{"formula": "Sc4Zr3O12", "sg": "P1, no. 1", "xc": "ML-r2SCAN meta-GGA", "static εr": 25.9}
{"formula": "Li8ThSe6", "sg": "R-3, no. 148", "xc": "ML-r2SCAN and r2SCAN+rVV10", "static εr": 10.7}
{"formula": "K3Na4Tl3B4Se23", "sg": "P21", "xc": "ML-r2SCAN and r2SCAN+rVV10", "static εr": 11.5}
{"formula": "YF3", "sg": "P-3c1, no. 165", "xc": "ML-r2SCAN0", "static εr": 13.1}
{"formula": "CsHf2O3N", "sg": "Imm2", "xc": "ML-r2SCAN meta-GGA", "static εr": 15.5}
{"formula": "Sc2Ti2Cd3PbO12", "sg": "P1, no. 1", "xc": "ML-r2SCANh", "static εr": 43.6}
{"formula": "NiIn2O4", "sg": "Fd-3m, no. 227", "xc": "ML-r2SCAN+U and HSE06", "static εr": 9.7}
{"formula": "NaTaO3", "sg": "Fd-3m, no. 227", "xc": "ML-r2SCAN meta-GGA", "static εr": 83}
{"formula": "Cs2CoF6", "sg": "Fm-3m", "xc": "ML-r2SCAN+U", "static εr": 4.81}
{"formula": "SrAuSnF7", "sg": "P2/m, no. 10", "xc": "ML-r2SCAN meta-GGA", "static εr": 6.8}
{"formula": "Li8N2Te", "sg": "I-42d, no. 122", "xc": "ML-r2SCAN meta-GGA", "static εr": 15.0}
{"formula": "Rb3AuO", "sg": "P6_3/mmc, no. 194", "xc": "ML-r2SCAN and r2SCAN+rVV10", "static εr": 9.6}
{"formula": "SrMg2Bi2", "sg": "P-3m1", "xc": "ML-r2SCAN and r2SCAN+rVV10", "static εr": 15.6}
{"formula": "BaZnPdO4", "sg": "Imma, no. 74", "xc": "ML-r2SCAN and HSE06", "static εr": 13.3}
{"formula": "MgIn2S4", "sg": "Fd-3m, no. 227", "xc": "ML-HSE06+D3", "static εr": 11.0}
{"formula": "Ce3Zn7P7N18", "sg": "I-42d, no. 122", "xc": "ML-r2SCAN meta-GGA", "static εr": 14.4}
{"formula": "Mg2HgTe3", "sg": "Cc, no. 9", "xc": "ML-r2SCAN and r2SCAN+rVV10", "static εr": 10.4}
{"formula": "Sc4CdSiAg2S14", "sg": "P1, no. 1", "xc": "ML-r2SCAN+rVV10", "static εr": 13.3}
{"formula": "B2SeS2", "sg": "I4_1md, no. 109", "xc": "ML-r2SCAN meta-GGA", "static εr": 7.2}
{"formula": "SnP2O6", "sg": "Cc, no. 9", "xc": "ML-r2SCAN meta-GGA", "static εr": 10.1}
{"formula": "CuAlGePN4", "sg": "Pc, no. 7", "xc": "ML-r2SCAN+rVV10", "static εr": 10.3}
{"formula": "FeMo3O3F12", "sg": "I4/mmm, no. 139", "xc": "ML-r2SCAN+U and HSE06", "static εr": 7.6}
{"formula": "Ba2SO4", "sg": "P-31c, no. 163", "xc": "ML-r2SCAN meta-GGA", "static εr": 15.5}
{"formula": "YLaO3", "sg": "C2/c, no. 15", "xc": "ML-r2SCAN meta-GGA", "static εr": 22.3}
{"formula": "Zr2N2Po", "sg": "Pnma, no. 62", "xc": "ML-r2SCAN meta-GGA", "static εr": 25.4}
{"formula": "LaBO3", "sg": "Pm-3m, no. 221", "xc": "ML-r2SCANh", "static εr": 35.8}
{"formula": "CdZnSeO", "sg": "R3m, no. 160", "xc": "ML-r2SCAN and r2SCAN+rVV10", "static εr": 10.9}
{"formula": "Sr2Li4Ti2O9", "sg": "R3", "xc": "ML-r2SCAN meta-GGA", "static εr": 14.4}
{"formula": "SrY2Cu2O6", "sg": "I4/mmm, no. 139", "xc": "ML-r2SCAN+U, with HSE06's ε∞", "static εr": 22.3}
{"formula": "Sb2O2S", "sg": "P-3m1, no. 164", "xc": "ML-r2SCAN meta-GGA", "static εr": 74}
{"formula": "In7Te3S7", "sg": "I4_1md, no. 109", "xc": "ML-r2SCANh", "static εr": 8.2}
{"formula": "Ca2YF7", "sg": "C2/c, no. 15", "xc": "ML-r2SCAN0", "static εr": 8.7}